| compound | method | remark | result |
|---|---|---|---|
| S0.76As0.17Sb0.07 glass | ML-r2SCAN+D3 | a learned potential made the glass | estimated gap without tail states 1.91 eV |
| amorphous Sb21Ge26Si6Se47 | ML-HSE06 | a learned potential made the glass | estimated gap without tail states 1.69 eV |
| magnesium silicon oxynitride glass (Mg0.66Si0.34O0.958N0.255) | ML-r2SCAN | a learned potential made the glass | estimated gap with tail states 3.11 eV |
| Ge0.53S0.35Si0.12 glass | ML-r2SCAN+D3 | a learned potential made the glass | estimated gap without tail states 1.42 eV |